Estimates from a network trained on simulations for real and hypothetical materials

YZn12 on N-terminated diamond(110) was studied in ML-r2SCAN with HSE06 band edges (remark: this method failed a lab check), where its electron barrier equals 2.4 eV.